Output of a DFT surrogate for known or invented materials (not simulated directly)

Compound & Space group & Theory & Result \\
\hline
SbP$_2$S$_6$F$_2$ & P-3 & ML-HSE06 & predicted band gap with spin-orbit coupling 0.65 eV \\
Na$_3$Y$_3$SnO$_8$ & R-3m & ML-r²SCAN shifted to the HSE06 gap & birefringence at 589 nm 0.098 \\